# Estimates from a network trained on simulations for possibly hypothetical materials

crystal, symmetry, method, largest atomic moment [μB]
triclinic Cu₃Gd₁₁UBaO₂₄, P1, ML-hybrid DFT (HSE06), 7.0
HfFe3Ag2As4, R-3m, ML-r2SCAN+rVV10, 2.71
Li2MoTe3, C2/m, ML-DFT (r2SCAN), 1.33
ZnInCrO4, Imma, ML-r2SCAN+U, 2.52